Calculated results with some random noise added

Within approximate hybrid DFT (HSE06), the Si$_{\mathrm{Hf}}$–N$_{\mathrm{O}}$ pair in hafnium(IV) oxide (HfO$_{2}$) (Pca2$_{1}$, no. 29) (remark: some electrons of N_O–Si_Hf(-3) may be the host's own) is found to have a binding energy (positive if they attract) (N_O(-1) + Si_Hf(-2) → N_O–Si_Hf(-3)) of -0.12 eV.
Within approximate hybrid DFT (HSE06), N on O's site next to N on O's site in alpha-quartz SiO2 (P3221) (remark: the host may rearrange around N_O–N_O(0); N_O–N_O(0) may not be converged) is found to have a binding energy (positive if they attract) (N_O(0) + N_O(0) → N_O–N_O(0)) of 1.31 eV.
Within approximate hybrid DFT (HSE06), the v$_{\mathrm{O}}$–Ge$_{\mathrm{La}}$ pair in hexagonal lanthanum sesquioxide is found to have a transition level above valence band (+3/+1) of 2.83 eV.
Within approximate hybrid DFT (HSE06), the N$_{\mathrm{O}}$–B$_{\mathrm{Si}}$ pair in sinoite (disilicon dinitride oxide) is found to have a binding energy (positive if they attract) (B_Si(-1) + N_O(0) → B_Si–N_O(-1)) of 0.42 eV.
Within approximate hybrid DFT (HSE06), the v$_{\mathrm{Zn}}$–Al$_{\mathrm{Zn}}$ pair in zinc monoselenide (ZnSe) is found to have a transition level above valence band (0/-1) of 1.05 eV.
Within approximate hybrid DFT (HSE06), the Si$_{\mathrm{Al}}$–Li$_{\mathrm{Al}}$ pair in aluminium nitride (AlN) is found to have a binding energy (positive if they attract) (Li_Al(-2) + Si_Al(+1) → Li_Al–Si_Al(-1)) of 1.71 eV.
The Zr$_{\mathrm{Al}}$–Ge$_{\mathrm{Al}}$ pair in sapphire (aluminum(III) oxide) was studied in approximate hybrid DFT (HSE06) (remark: some electrons of Ge_Al–Zr_Al(-3) may be the host's own; some electrons of Ge_Al–Zr_Al(-4) may be the host's own; Ge_Al–Zr_Al(-4) may not be converged; the host may rearrange around Ge_Al–Zr_Al(-4)), where its transition level above valence band (-3/-4) equals 7.71 eV.
F on O's site next to F on O's site in ZrSiO4 (I41/amd) was studied in approximate hybrid DFT (HSE06) (remark: the host may rearrange around F_O–F_O(-1)), where its transition level above valence band (-1/-2) equals 6.21 eV.
Within approximate hybrid DFT (HSE06), the H$_{\mathrm{i}}$–B$_{\mathrm{Ge}}$ pair in zinc-blende SiGe (compositionally ordered alloy) is found to have a binding energy (positive if they attract) (Fermi level at the conduction band's bottom) of 0.02 eV.
The La$_{\mathrm{Zr}}$–Al$_{\mathrm{Hf}}$ pair in hafnium zirconate (HfZrO$_{4}$) (Pc, no. 7) (compositionally ordered alloy) was studied in approximate hybrid DFT (HSE06) (remark: Al_Hf–La_Zr(0) can rearrange into a lower defect; the host may rearrange around Al_Hf–La_Zr(0); Al_Hf–La_Zr can rearrange into a lower defect), where its binding energy (positive if they attract) (between neutral defects) equals 1.81 eV.
A pair made of a missing carbon atom and a substitutional vanadium impurity at the silicon site in 4H-carborundum was studied in approximate hybrid DFT (HSE06), where its transition level above valence band (+1/0) equals 1.15 eV.
Within approximate hybrid DFT (HSE06), the Sn$_{\mathrm{Ga}}$–O$_{\mathrm{As}}$ pair in gallium monoarsenide (GaAs) (remark: the host may rearrange around O_As(-1)) is found to have a binding energy (positive if they attract) (Fermi level at the conduction band's bottom) of 1.15 eV.
Within approximate hybrid DFT (HSE06), In on Ge's site next to N on Ge's site in diamond-cubic Ge (Fd-3m) is found to have a binding energy (positive if they attract) (In_Ge(-1) + N_Ge(0) → In_Ge–N_Ge(-1)) of 0.95 eV.
Hf migration by the interstitial mechanism in Si3N4 (P63/m) (β-phase, charge +2, unpaired electrons: 2) was studied in approximate DFT (r2SCAN), where its migration barrier (along [0 0 1]) equals 0.89 eV.
Within approximate hybrid DFT (HSE06), the H$_{\mathrm{i}}$–F$_{\mathrm{O}}$ pair in rutile germanium(IV) oxide is found to have a binding energy (positive if they attract) (Fermi level at the valence band's top) of -0.31 eV.
Within approximate DFT (r2SCAN), vacancy-mediated silicon diffusion on the tantalum sublattice in bcc elemental tantalum is found to have a migration barrier (in all three dimensions) of 1.44 eV.
Diffusion of interstitial sodium in bulk 2H-moly disulfide (q=+1) was studied in approximate DFT (r2SCAN) (remark: r2SCAN's barrier changed by -0.16 eV from the smaller supercell to the larger, so it may not be converged in the cell's size), where its migration barrier (within the (0 0 1) plane) equals 0.91 eV.
The Ti$_{\mathrm{Zr}}$–C$_{\mathrm{O}}$ pair in baddeleyite (zirconium(IV) oxide) was studied in approximate hybrid DFT (HSE06), where its binding energy (positive if they attract) (C_O(+2) + Ti_Zr(0) → C_O–Ti_Zr(+2)) equals 1.51 eV.
The K$_{\mathrm{Sn}}$–F$_{\mathrm{O}}$ pair in alpha-tin(II) oxide was studied in approximate hybrid DFT (HSE06), where its binding energy (positive if they attract) (Fermi level at the valence band's top) equals 0.36 eV.
Within approximate hybrid DFT (HSE06), the v$_{\mathrm{P}}$–Sn$_{\mathrm{In}}$ pair in indium monophosphide (InP) (remark: at or just beyond a band edge in HSE06) is found to have a transition level above valence band (0/-1) of 1.23 eV.
Within approximate hybrid DFT (HSE06), the S$_{\mathrm{N}}$–C$_{\mathrm{Ga}}$ pair in gallium mononitride (GaN) (remark: the host may rearrange around C_Ga–S_N(0)) is found to have a binding energy (positive if they attract) (between neutral defects) of 1.36 eV.
The v$_{\mathrm{O}}$–Hf$_{\mathrm{Al}}$ pair in rhombohedral perovskite lanthanum aluminium oxide was studied in approximate hybrid DFT (HSE06), where its transition level above valence band (+2/+1) equals 2.87 eV.
Within approximate hybrid DFT (HSE06), the Al$_{\mathrm{Zn}}$–Al$_{\mathrm{Zn}}$ pair in zinc telluride (ZnTe) is found to have a binding energy (positive if they attract) (between neutral defects) of 0.46 eV.
The v$_{\mathrm{Sn}}$–Sb$_{\mathrm{Sn}}$ pair in rutile tin(IV) oxide was studied in approximate hybrid DFT (HSE06) (remark: Sb_Sn–v_Sn can rearrange into a lower defect; v_Sn(-4) may not be converged; v_Sn can rearrange into a lower defect), where its binding energy (positive if they attract) (Fermi level at the conduction band's bottom) equals 2.14 eV.
The As$_{\mathrm{B}}$–As$_{\mathrm{B}}$ pair in cubic boron monoarsenide (F-43m, no. 216) was studied in approximate hybrid DFT (HSE06), where its binding energy (positive if they attract) (As_B(0) + As_B(0) → As_B–As_B(0)) equals 1.12 eV.
Ni migration by the interstitial mechanism in MgO (Fm-3m) (rock-salt, charge +2, unpaired electrons: 2) was studied in approximate DFT (r2SCAN), where its migration barrier (in all three dimensions) equals 0.05 eV.
Within approximate DFT (r2SCAN), diffusion of interstitial phosphorus in garnet Y$_{3}$Al$_{5}$O$_{12}$ (q=-1) (remark: In r2SCAN a form with the displaced host atom further from the guest, or the host further rearranged, lies up to 0.3 eV below the lowest compact form) is found to have a migration barrier (in all three dimensions) of 0.74 eV.
Within approximate hybrid DFT (HSE06), the N$_{\mathrm{i}}$–C$_{\mathrm{i}}$ pair in elemental silicon (Si) is found to have a binding energy (positive if they attract) (Fermi level at the conduction band's bottom) of 3.38 eV.
A vacancy of O next to a vacancy of Zn in wurtzite ZnO (P63mc) was studied in approximate hybrid DFT (HSE06), where its binding energy (positive if they attract) (v_O(+2) + v_Zn(-2) → v_O–v_Zn(0)) equals 2.62 eV.
The Sc$_{\mathrm{Ti}}$–Na$_{\mathrm{Sr}}$ pair in antiferrodistortive strontium titanium trioxide was studied in approximate hybrid DFT (HSE06) (remark: sensitive to the host's soft mode; the perfect host can distort, which the reference lacks; the host may rearrange around Na_Sr–Sc_Ti(0)), where its binding energy (positive if they attract) (between neutral defects) equals 0.75 eV.
Within approximate hybrid DFT (HSE06), the O$_{\mathrm{N}}$–O$_{\mathrm{N}}$ pair in c-boron nitride is found to have a binding energy (positive if they attract) (Fermi level at the conduction band's bottom) of 1.6 eV.
Hf on In's site next to a vacancy of Zn in InGaZnO4 (P2/m) (an ordered alloy) was studied in approximate hybrid DFT (HSE06) (remark: the host may rearrange around v_Zn(0)), where its binding energy (positive if they attract) (between neutral defects) equals 2.15 eV.